Surrogate-model predictions

GaN, Na$_{i}$–As$_{Ga}$ center by ML-predicted HSE06 hybrid DFT => pair binding energy (> 0 is attractive) for neutral pair from neutral constituents 0.37 eV
polar orthorhombic HfO$_2$ in Pca2$_1$, orthorhombic, W$_{Hf}$–La$_{Hf}$ center by ML-predicted HSE06 hybrid DFT (remark: shallow levels aren't counted) => (0/−) level's depth below the conduction band minimum 2.39 eV
alpha-quartz SiO$_2$, C$_{i}$–Y$_{Si}$ center by surrogate HSE06 hybrid DFT => pair binding energy (> 0 is attractive) for n-type limit, E$_F$ = E$_c$ -0.53 eV
Si, Mn$_{i}$–Ge$_{Si}$ center by ML-estimated HSE06 hybrid DFT => pair binding energy (> 0 is attractive) for n-type limit, E$_F$ = E$_c$ 0.02 eV
monoclinic ZrO2 in P21/c, S on O's site next to Si on Zr's site by ML-predicted HSE06 hybrid DFT (remark: shallow levels aren't counted) => (6+/4+) level relative to the valence band maximum 0.8 eV
AlN, Hf$_{Al}$–As$_{N}$ center by estimated HSE06 hybrid DFT => pair binding energy (> 0 is attractive) for (As$_{N}$–Hf$_{Al}$)$^{2+}$ from As$_{N}^{+}$ + Hf$_{Al}^{+}$ -0.45 eV
β-Si3N4 in P63/m, P on Si's site next to Te on N's site by ML-estimated HSE06 hybrid DFT (remark: shallow levels aren't counted) => (−/2−) level relative to the valence band maximum 4.46 eV
wurtzite BeO in P6$_3$mc, hexagonal, migration of the phosphorus interstitial, q = +3 by ML-predicted r2SCAN meta-GGA => migration barrier 2.22 eV
4H-SiC, Sn$_{Si}$–Au$_{C}$ center by surrogate HSE06 hybrid DFT => pair binding energy (> 0 is attractive) for (Au$_{C}$–Sn$_{Si}$)$^{+}$ from Au$_{C}^{+}$ + Sn$_{Si}^{0}$ 0.31 eV
ordered crystalline ZnGaInO$_4$ in P2/m, monoclinic, migration of the arsenic interstitial, q = +1 by ML-predicted HSE06 hybrid DFT => migration barrier 0.87 eV
zinc-blende GaP in F-43m, C on P's site next to Li on Ga's site by estimated HSE06 hybrid DFT (remark: shallow levels aren't counted) => (0/−) level's depth below the conduction band minimum 1.97 eV
c-BAs, Be$_{B}$–Al$_{B}$ center by ML-predicted HSE06 hybrid DFT => pair binding energy (> 0 is attractive) for (Al$_{B}$–Be$_{B}$)$^{-}$ from Al$_{B}^{0}$ + Be$_{B}^{-}$ -0.03 eV
Cu, diffusion of the K$_{Cu}$-V$_{Cu}$ complex by estimated r2SCAN meta-GGA => migration barrier 1.29 eV
2H-WSe$_2$, Zr$_{W}$–Cl$_{Se}$ center by estimated HSE06 hybrid DFT (remark: shallow levels aren't counted) => (0/−) level relative to the valence band maximum 0.16 eV
Ge, La$_{Ge}$–K$_{Ge}$ center by ML-estimated HSE06 hybrid DFT => pair binding energy (> 0 is attractive) for neutral pair from neutral constituents 1.3 eV
tetragonal TiSrO$_3$ in I4/mcm, tetragonal, Li$_{Ti}$–La$_{Ti}$ center by ML-predicted HSE06 hybrid DFT => pair binding energy (> 0 is attractive) for Fermi level at the host's own trapped hole's level 0.95 eV